Estimates for ideal, clean interfaces

Within estimated r2SCAN+rVV10, CuAlO₂ (01-12) (R-3m) with a CaSnO₃ (010) (Pnma) overlayer is found to have a work of separation per unit area of 1.71 J m-2.
Within estimated r2SCAN+rVV10, FeB (110) (Pnma) with a WC (10-11) (P-6m2) overlayer is found to have a work of separation per unit area of 4.18 J m-2.
MgSc₂S₄ (110) (Fd-3m) with a MgI₂ (01-11) (P-3m1) overlayer was studied in estimated r2SCAN+rVV10, where its work of separation per unit area equals 0.49 J m-2.
Pt(111) on TaN(11−20) (ε-TaN structure) was studied in estimated r2SCAN+rVV10 (remark: this method has passed no lab check, and failed one on pairs that react), where its interface separation energy equals 2.22 J m-2.
ThRh₃ (110) (Pm-3m) with a NbN (100) (Fm-3m) overlayer was studied in estimated r2SCAN+rVV10, where its work of separation per unit area equals 3.21 J m-2.
Within estimated r2SCAN+rVV10, AgScSe₂ (10-10) (P-3m1) with a BaF₂ (111) (Fm-3m) overlayer is found to have a work of separation per unit area of 0.89 J m-2.
Within estimated r2SCAN+rVV10, GaAs (110) (F-43m) with a ZrTe₃ (001) (P2₁/m) overlayer (remark: this method failed a lab check: work of separation) is found to have a work of separation per unit area of 0.4 J m-2.
Within estimated r2SCAN+rVV10, Ca₃VN₃ (100) (Cmcm) with a ZnPdF₆ (01-12) (R-3) overlayer is found to have a work of separation per unit area of 4.81 J m-2.
Within estimated r2SCAN+rVV10, MoO₂ (101) (P4₂/mnm) with a Pt₂Si (112) (I4/mmm) overlayer is found to have a work of separation per unit area of 1.8 J m-2.
SrCaSi (100) (Pnma) with a TeO₂ (101) (P4₁2₁2) overlayer was studied in estimated r2SCAN+rVV10, where its work of separation per unit area equals 2.4 J m-2.
Within estimated r2SCAN+rVV10, Pnma Ir3Si4(100) on I-4 Zr3Te(100) is found to have a work of separation per unit area of 3.47 J m-2.
Rh (111)/La₂SiO₅ (−101) was studied in estimated r2SCAN+rVV10 (remark: this method failed a lab check: a work of adhesion's change between two substrates), where its interface separation energy equals 1.4 J m-2.
Dy (10-10) (P6₃/mmc) with a Ni₂Si (101) (Pnma) overlayer was studied in estimated r2SCAN+rVV10, where its work of separation per unit area equals 3.57 J m-2.
VH₂ (111) (Fm-3m) with a NiMnSb (111) (F-43m) overlayer was studied in estimated r2SCAN+rVV10, where its work of separation per unit area equals 2.57 J m-2.
TiAl (110) (P4/mmm) with a ZrGe (001) (Pnma) overlayer was studied in estimated r2SCAN+rVV10, where its work of separation per unit area equals 2.76 J m-2.
I4/mmm NbPd3(001) on Pm-3m NbIr3(100) was studied in estimated r2SCAN+rVV10, where its work of separation per unit area equals 6.95 J m-2.
CdS (10-10) (P6₃mc) with a NdOBr (001) (P4/nmm) overlayer was studied in estimated r2SCAN+rVV10, where its work of separation per unit area equals 0.28 J m-2.
Within estimated r2SCAN+rVV10, Pnma Nb2C(100) on Pm-3m TiRe(111) is found to have a work of separation per unit area of 5.13 J m-2.
Within estimated r2SCAN+rVV10, SmRh (100) (Pm-3m) with a MoC (11-20) (P-6m2) overlayer is found to have a work of separation per unit area of 4.16 J m-2.
RbAlF₄ (001) (P4/mbm) with a CuSe₂ (010) (Pnnm) overlayer was studied in estimated r2SCAN+rVV10 (remark: this method failed a lab check: work of separation), where its work of separation per unit area equals 0.16 J m-2.
W(110) on Bi2O3(010) (bismite structure) was studied in estimated r2SCAN+rVV10 (remark: this method failed a lab check: a work of adhesion's change between two substrates), where its interface separation energy equals 1.68 J m-2.
Within estimated r2SCAN+rVV10, InGaAs₂ (100) (P-4m2) [zincblende (110)] with a GeTe (11-20) (R3m) overlayer is found to have a work of separation per unit area of 0.52 J m-2.
Within estimated r2SCAN+rVV10, MgS (100) (Fm-3m) with a BaSe₃ (001) (P-42₁m) overlayer is found to have a work of separation per unit area of 0.26 J m-2.
Sr₂TiO₄ (001) (I4/mmm) with an YAg (100) (Pm-3m) overlayer was studied in estimated r2SCAN+rVV10 (remark: this method failed a lab check: work of separation), where its work of separation per unit area equals 1.61 J m-2.
Within estimated r2SCAN+rVV10, R-3m CuInO2(01-12) on R-3m NaYS2(0001) is found to have a work of separation per unit area of 0.5 J m-2.
Within estimated r2SCAN+rVV10, Ag (111)/CaO (110) (remark: this method failed a lab check: a work of adhesion's change between two substrates) is found to have an interface separation energy of 1.21 J m-2.
Within estimated r2SCAN+rVV10, Pd₇Se₂ (001) (P2₁/c) with a Ti₃AlN (110) (Pm-3m) overlayer is found to have a work of separation per unit area of 4.26 J m-2.
PtSi (100) (Pnma) with a RuAl (100) (Pm-3m) overlayer was studied in estimated r2SCAN+rVV10, where its work of separation per unit area equals 5.09 J m-2.
Within estimated r2SCAN+rVV10, InS (100) (Pnnm) with a LaInO₃ (100) (Pnma) overlayer is found to have a work of separation per unit area of 0.68 J m-2.
Fe₂B (101) (I4/mcm) with a FeAl₆ (001) (Cmcm) overlayer was studied in estimated r2SCAN+rVV10, where its work of separation per unit area equals 3.69 J m-2.
Within estimated r2SCAN+rVV10, Zr₅Al₃C (10-10) (P6₃/mcm) with an YSi (010) (Cmcm) overlayer is found to have a work of separation per unit area of 2.04 J m-2.
P-3m1 Ta2C(01-11) on Pm-3m NbO(110) was studied in estimated r2SCAN+rVV10, where its work of separation per unit area equals 2.17 J m-2.